Estimates, from a fitted model

compound | ML-estimated forbidden gap [eV]
Er$_{2}$TeO$_{2}$: 2.10
P$_{2}$Ag$_{0.05}$Pd$_{0.95}$: 0.69
KLa2VO6: 3.30
LaO$_{2}$: 4.47
TaH$_{7}$C$_{9}$I$_{2}$: 2.02
CdSe$_{0.88}$Te$_{0.12}$: 1.58
CdF$_{4}$Tl$_{2}$: 4.18
NaInCl$_{4}$: 4.86
CsInW$_{0.08}$Te$_{1.92}$O$_{6}$: 3.84
CsHoTe$_{2}$: 2.38
Fe$_{7}$O$_{8}$: 0.84
Cs2CuGa3Te6: 1.09
K$_{3}$La(AsS$_{4}$)$_{2}$: 2.42
As$_{2}$Se$_{2}$O$_{9}$: 4.41
MgSnAs$_{2}$: 1.11
rhombohedral Sb$_{1.95}$Bi$_{0.05}$Te$_{3}$ (R$\bar{3}$m, no. 166): 0.23